Estimated by a model fitted to DFT

We ran surrogate r2SCAN on diffusion of interstitial zirconium in garnet YAG (space group Ia-3d, no. 230) (doubly positive) and found that its migration barrier is 1.43 eV.

When diffusion of interstitial arsenic in rhombohedral lithium tantalate (space group R3c, no. 161) (singly positive) is calculated with ML-predicted HSE06, the migration barrier is 0.94 eV.

When Va_In-mediated Mn_In diffusion in indium phosphide (singly positive) is calculated with ML-predicted r2SCAN, the migration barrier is 2.03 eV.

When Cr migration by the interstitial mechanism in Si (space group Fd-3m) (diamond-cubic, charge 0) is calculated with ML-estimated HSE06, the migration barrier is 1 eV.

We ran estimated r2SCAN on diffusion of interstitial antimony in α-quartz silica (space group P3221, no. 154) (net charge +5) and found that its migration barrier is 1.55 eV.

We ran ML-predicted r2SCAN on diffusion of interstitial boron in rutile germanium dioxide (space group P42/mnm, no. 136) (singly positive) and found that its migration barrier is 1.32 eV.

We ran ML-predicted r2SCAN on Va_Zr-mediated Ba_Zr diffusion in monoclinic zirconia (space group P21/c, no. 14) (net charge -6) and found that its migration barrier is 2.97 eV.

When diffusion of interstitial silver in tetragonal tin monoxide (space group P4/nmm, no. 129) (doubly positive) is calculated with estimated r2SCAN, the migration barrier is 0.62 eV.

When Va_C-mediated S_C diffusion in 3C-silicon carbide (space group F-43m, no. 216) (net charge 0) is calculated with estimated r2SCAN, the migration barrier is 4.25 eV.

We ran ML-estimated HSE06 on Va_Ti-mediated Y_Ti diffusion in rutile titanium dioxide (space group P42/mnm, no. 136) (net charge -5) and found that its migration barrier is 1.99 eV.

When diffusion of interstitial silicon in polar orthorhombic hafnium oxide (space group Pca21, no. 29) (doubly negative) is calculated with estimated HSE06, the migration barrier is 1.04 eV.

We ran ML-estimated r2SCAN on Va_S-mediated As_S diffusion in zincblende zinc sulfide (space group F-43m, no. 216) (singly negative) and found that its migration barrier is 2.6 eV.

When diffusion of interstitial platinum in bixbyite scandium oxide (space group Ia-3, no. 206) (doubly positive) is calculated with estimated r2SCAN, the migration barrier is 1.83 eV.

We ran ML-estimated HSE06 on diffusion of interstitial copper in zinc telluride (net charge 0) and found that its migration barrier is 0.25 eV.

When diffusion of interstitial tantalum in ordered crystalline IGZO (space group P2/m, no. 10) (singly positive) is calculated with estimated HSE06, the migration barrier is 1.11 eV.

We ran ML-estimated r2SCAN on diffusion of interstitial molybdenum in cuprite cuprous oxide (space group Pn-3m, no. 224) (net charge +4) and found that its migration barrier is 1.29 eV.

When Ga migration by the interstitial mechanism in AlAs (space group F-43m) (zinc-blende, charge +3) is calculated with ML-r2SCAN, the migration barrier is 1.21 eV.

We ran estimated r2SCAN on diffusion of interstitial phosphorus in aluminum nitride (singly positive) and found that its migration barrier is 1.22 eV.

When Hf migration by the interstitial mechanism in GaAs (space group F-43m) (zinc-blende, charge 0) is calculated with ML-estimated r2SCAN, the migration barrier is 1.55 eV.

We ran estimated r2SCAN on diffusion of interstitial fluorine in platinum and found that its migration barrier is 1.08 eV.

When diffusion of interstitial lutetium in β-silicon nitride (space group P63/m, no. 176) (singly positive) is calculated with surrogate r2SCAN, the migration barrier is 0.6 eV.

We ran ML-r2SCAN on W migration by the interstitial mechanism in MoS2 (space group P63/mmc) (bulk 2H, charge +1) and found that its migration barrier is 1.43 eV.

When Va_Ta-mediated Hf_Ta diffusion in rocksalt tantalum carbide (space group Fm-3m, no. 225) is calculated with estimated r2SCAN, the migration barrier is 4.93 eV.

We ran ML-predicted HSE06 on B migration by the interstitial mechanism in C (space group Fd-3m) (diamond-cubic, charge +3) and found that its migration barrier is 1.32 eV.